Surrogate-model predictions

* I41md TaP(001) on R-3m As(0001): ML-estimated r2SCAN+rVV10 ideal work of separation 2.92 J/m2
* Lu$_2$WO$_6$(001) on a zinc telluride (110) substrate: ML-estimated r2SCAN+rVV10 ideal work of separation 0.64 J/m2
* zirconium(0001) on a zinc oxide (11-20) substrate: ML-estimated r2SCAN+rVV10 (remark: this method failed a lab check: work of separation) ideal work of separation 3.35 J/m2
* silica(111) (α-cristobalite type) with a nickel(001) overlayer: ML-estimated r2SCAN+rVV10 (remark: this method failed a lab check: a work of adhesion's change between two substrates) ideal work of separation 1.09 J/m2
* P212121 As2O5(100) on Ima2 Ba2In2O5(100): ML-estimated r2SCAN+rVV10 ideal work of separation 2.74 J/m2
* carbon(001) (diamond type) with a bismuth(0001) overlayer: ML-estimated r2SCAN+rVV10 (remark: this method failed its lab check) ideal work of separation 0.69 J/m2
* chrome carbide (001) on an YIr$_2$(100) substrate: ML-estimated r2SCAN+rVV10 ideal work of separation 4.46 J/m2
* palladium monosilicide (011) on a RbSmS$_2$(0001) substrate: ML-estimated r2SCAN+rVV10 (remark: this method failed a lab check: work of separation) ideal work of separation 0.32 J/m2
* HfPdSn(100) on a titanium dioxide (100) (P4$_2$/mnm) substrate: ML-estimated r2SCAN+rVV10 ideal work of separation 1.51 J/m2
* titanium monosilicide (110) on a Ta$_3$Al$_2$C(100) substrate: ML-estimated r2SCAN+rVV10 ideal work of separation 3.54 J/m2
* PtSb(10-11) on a sodium(110) substrate: ML-estimated r2SCAN+rVV10 ideal work of separation 1.64 J/m2
* Sr(001) on NiSi2(110) (fluorite structure): ML-estimated r2SCAN+rVV10 (remark: this method has passed no lab check, and failed one on pairs that react) ideal work of separation 1.94 J/m2
* dititanium oxide (0001) on a trinickel silicide (100) substrate: ML-estimated r2SCAN+rVV10 ideal work of separation 6 J/m2
* P4/nmm LaCuOS(102) on F-43m AlAs(100): ML-estimated r2SCAN+rVV10 ideal work of separation 1.31 J/m2
* Pt$_2$B(10-10) on a ZrNi$_3$(10-10) substrate: ML-estimated r2SCAN+rVV10 ideal work of separation 4.24 J/m2
* Zr$_5$Al$_3$C(0001) on a silver(111) substrate: ML-estimated r2SCAN+rVV10 ideal work of separation 2.51 J/m2